Machine-learning estimates, not calculations

ZrGe(010) (Pnma) on ZrH2(101) (I4/mmm); ML-r²SCAN+rVV10; work of separation 2.28 J/m²
Co(111) (Fm-3m) on NaI(100) (Fm-3m); ML-r²SCAN+rVV10 (remark: this method failed a lab check: work of separation); work of separation 0.63 J/m²
Rh2P(100) (Fm-3m) on WC(10-10) (P-6m2); ML-r²SCAN+rVV10; work of separation 5.09 J/m²
ZnO(10-10) (P63mc) on C(111) (Fd-3m); ML-r²SCAN+rVV10; work of separation 3.01 J/m²
BaAg5(11-21) (P6/mmm) on Ta2N(10-10) (P-31m); ML-r²SCAN+rVV10; work of separation 2.32 J/m²
Cd(0001)/rock salt-structured NaF(110) interface; ML-r²SCAN+rVV10 (remark: this method failed a lab check: a work of adhesion's change between two substrates); work of separation 0.45 J/m²
CaTiO3(010) (Pnma) on C(100) (Fd-3m); ML-r²SCAN+rVV10; work of separation 3.15 J/m²
Fm-3m ScAs(100) on P-62m CaP(10-10); ML-r²SCAN+rVV10 (remark: this method failed a lab check: work of separation); work of separation 1.2 J/m²
Fm-3m PbF2(111) on P3121 Te(10-10); ML-r²SCAN+rVV10; work of separation 0.24 J/m²
MoB(001) (I41/amd) on Ag(110) (Fm-3m); ML-r²SCAN+rVV10; work of separation 2.24 J/m²
Pm-3m RuAl(110) on P63/mmc Li3P(0001); ML-r²SCAN+rVV10 (remark: this method failed a lab check: work of separation); work of separation 1.45 J/m²
ScPd3(110) (Pm-3m) on Mn2Au(103) (I4/mmm); ML-r²SCAN+rVV10; work of separation 3.05 J/m²